# ML estimates for real and hypothetical materials

formula & functional & remark & result \\
\hline
InP(110) (F$\bar{4}$3m)/WSe$_2$(0001) (P6$_3$/mmc) heterointerface, lattice match 2 & ML-r2SCAN+rVV10 with HSE06 band edges & - & hole barrier from InP into WSe$_2$ -0.36 eV \\
AgInS$_2$(101) (I$\bar{4}$2d)/CaTa$_4$O$_{11}$(10$\bar{1}$2) (P6$_3$22) heterointerface & ML-r2SCAN+rVV10 with HSE06 band edges & - & hole barrier from AgInS$_2$ into CaTa$_4$O$_{11}$ 2.14 eV \\
HfO$_2$(100) (Pca2$_1$)/Ca$_2$Ga$_2$O$_5$(110) (Ima2) heterointerface & ML-r2SCAN+rVV10 with HSE06 band edges & - & hole barrier from HfO$_2$ into Ca$_2$Ga$_2$O$_5$ -1.74 eV \\
Bi$_2$Se$_3$O$_{10}$(110) (C2/c)/SnO$_2$(100) (P4$_2$/mnm) heterointerface, lattice match 2 & ML-r2SCAN+rVV10 with HSE06 band edges & - & hole barrier from Bi$_2$Se$_3$O$_{10}$ into SnO$_2$ 0.52 eV \\
HfS$_3$(001) (P2$_1$/m)/K$_2$PdCl$_4$(001) (P4/mmm) heterointerface & ML-r2SCAN+rVV10 with HSE06 band edges & - & hole barrier from HfS$_3$ into K$_2$PdCl$_4$ -0.87 eV \\
MgPSe$_3$(0001) (R$\bar{3}$)/FeSe$_2$(010) (Pnnm) heterointerface, lattice match 3 & ML-r2SCAN+rVV10 with HSE06 band edges & - & hole barrier from MgPSe$_3$ into FeSe$_2$ -1.21 eV \\
Bi$_2$Se$_3$(0001) (R$\bar{3}$m)/RbTmS$_2$(10$\bar{1}$4) (R$\bar{3}$m) heterointerface & ML-r2SCAN+rVV10 with HSE06 band edges & 4f levels left out & hole barrier from Bi$_2$Se$_3$ into RbTmS$_2$ -0.40 eV \\
P-4m2 Si3Ge(210) [diamond structure (310)] on Fd-3m Sn(100), fit 4 & ML-r2SCAN+rVV10 with HSE06 band edges & - & hole barrier from Si$_3$Ge into Sn -0.32 eV \\
GaN(110) (F$\bar{4}$3m)/BaMg$_2$Bi$_2$(10$\bar{1}$1) (P$\bar{3}$m1) heterointerface & ML-r2SCAN+rVV10 with HSE06 band edges & - & hole barrier from GaN into BaMg$_2$Bi$_2$ -2.35 eV \\
SrF$_2$(111) (Fm$\bar{3}$m)/Zn$_3$Mo$_2$O$_9$(001) (P2$_1$/m) heterointerface & ML-r2SCAN+rVV10 with HSE06 band edges & - & hole barrier from SrF$_2$ into Zn$_3$Mo$_2$O$_9$ -2.44 eV \\
Cmcm Sr2Ta2O7(010) on I4/mmm Sr2TiO4(001) & ML-r2SCAN+rVV10 with HSE06 band edges & - & hole barrier from Sr$_2$Ta$_2$O$_7$ into Sr$_2$TiO$_4$ -1.69 eV \\
Cu$_2$ZnGeSe$_4$(001) (I$\bar{4}$2m)/GaP(110) (F$\bar{4}$3m) heterointerface & ML-r2SCAN+rVV10 with HSE06 band edges & - & hole barrier from Cu$_2$ZnGeSe$_4$ into GaP 0.73 eV \\